At the ML-r2SCAN with spin–orbit coupling level, Cs$_3$Ac$_2$Br$_9$ in P6$_3$/mmc, no. 194 shows a r2SCAN+SOC band gap of 4.5 eV.
According to ML-r2SCAN with spin–orbit coupling, PtSnTe in P2$_1$3, no. 198 has a r2SCAN+SOC band gap of 0.1 eV.
At the ML-r2SCAN with spin–orbit coupling level, Ba$_4$LaHf$_4$AsSe$_{10}$S$_4$ in C2/c, no. 15 shows a r2SCAN+SOC band gap of 1.2 eV.
At the ML-r2SCAN with spin–orbit coupling level, Y$_2$SnS$_4$ in Cmcm, no. 63 shows a r2SCAN+SOC band gap of 1.3 eV.